Surrogate-model predictions (not calculations).

- 1L-ZrNCl/tantalum(111): ML-r²SCAN+rVV10 work of separation without relaxation 1.0 J/m2